These calculated values have been blurred a little, so none is exact

compound  symmetry  system  method  remark  result
silicon  -  Al on the Si site next to a Si interstitial  approximate HSE06  Al_Si–Si_i(+1) has rearranged away from the named sites  binding energy (positive if they attract) (between neutral defects) 2.42 eV
4H-SiC  P63mc  nearest-neighbour pair of interstitial O and Si occupying one C site  approximate HSE06  -  (+2/0) level measured from the valence band maximum 1.33 eV
InGaZnO4  P2/m  tungsten replacing an indium atom, an ordered alloy  approximate HSE06  W_In(+3) may not be converged  transition level for +3/+2 relative to the VBM 2.44 eV
alpha-Al2O3  R-3c  interstitial H atom and N occupying one O site on neighbouring sites  approximate HSE06  N_O–H_i(+4) may not be converged; the host may rearrange around N_O–H_i(+4)  E(+4/+2) − E_VBM 0.17 eV
monoclinic ZrO2  -  substitutional Ge on the Zr sublattice next to N substituting for O  approximate HSE06  the host may rearrange around Ge_Zr–N_O(+7); Ge_Zr–N_O(+7) may not be converged; Ge_Zr–N_O(+5) has rearranged away from the named sites  location of ε(+7/+5) above the valence band edge 0.78 eV
HfZrO4  Pc  nearest-neighbour pair of the O monovacancy and an interstitial H atom, an ordered alloy  approximate HSE06  -  energy lowering upon pairing, v_O(-1) + H_i(-1) → v_O–H_i(-2) 0.73 eV
beta-Si3N4  P63/m  Hf occupying one Si site directly beside an empty N lattice site  approximate HSE06  -  complex binding energy for total charge -2 2.29 eV
Si2N2O  Cmc21  interstitial Ge atoms in the +2 charge state, orthorhombic  approximate r2SCAN  -  migration enthalpy (along [0 0 1]) 1.03 eV
h-BN  P63/mmc  B on N's site next to a vacancy of N  approximate HSE06  B_N–v_N(-1) has rearranged away from the named sites  CBM-referenced depth of ε(0/-1) 1.36 eV
HfO2  Pca21  Al_Hf-Zr_Hf pair  approximate HSE06  -  0/-1 level relative to the VBM 0.98 eV
wurtzite AlN  -  interstitial H next to interstitial H  approximate HSE06  -  ε(0/-2) above the valence band maximum 4.27 eV
GaN  P63mc  Ru atom at an interstitial site [+2], wurtzite  approximate r2SCAN  At the highest saddle the closed shell isn't the lowest electronic state; If the spin changes on the way, to 2 unpaired electrons, the barrier in r2SCAN could be as low as 2.25 eV; If the spin changes on the way, to 2 unpaired electrons, the barrier in HSE06 could be as low as 2.46 eV  rate-limiting migration barrier (within the (0 0 1) plane) 2.62 eV
α-quartz SiO2  -  Mg on Si's site next to interstitial H  approximate HSE06  -  0/-1 thermodynamic level below the CBM 5.77 eV
ZrSiO4  I41/amd  nearest-neighbor pair of a H atom at an interstitial site and a vacancy on the Si site  approximate HSE06  the host may rearrange around v_Si–H_i(0); v_Si(0) can rearrange into a lower defect; the host may rearrange around v_Si(0); v_Si can rearrange into a lower defect  neutral complex dissociation energy 5.62 eV
Ga2O3  C2/m  sulfur migration by the interstitial mechanism, β-phase, charge +2  approximate r2SCAN  -  migration energy (along [0 1 0]) 0.14 eV
zinc-blende InP  -  first-neighbour pair formed by an interstitial H atom and substitutional Se on the P site  approximate HSE06  -  binding energy of the 0 complex 0.73 eV
fluorite CaF2  -  missing fluorine atom beside the fluorine vacancy  approximate HSE06  -  thermodynamic charge transition level (+2/+1) from the valence band 6.24 eV
C  Fd-3m  Al on C's site next to Be on C's site  approximate HSE06  -  binding energy associated with Al_C(0) + Be_C(+1) → Al_C–Be_C(+1) 5.93 eV
MgO  Fm-3m  complex of the Li-on-Mg substitution and a vacancy on the Mg sublattice at nearest-neighbour separation  approximate HSE06  -  binding energy (positive if they attract) (between neutral defects) 1.22 eV
wurtzite ZnO  -  nearest-neighbor pair of a vacancy on the Zn site and a vacancy on the O site  approximate HSE06  -  +1/0 thermodynamic level below the CBM 1.99 eV
rutile TiO2  -  single Ti vacancy and the V_O defect side by side  approximate HSE06  sensitive to the host's soft mode; the host may rearrange around v_O–v_Ti(0); the host may rearrange around v_Ti(0)  neutral complex dissociation energy 5.24 eV
bixbyite In2O3  Ia-3  F in place of one O atom next to a vacancy on the O site  approximate HSE06  -  E(+3/+2) − E_VBM 2.25 eV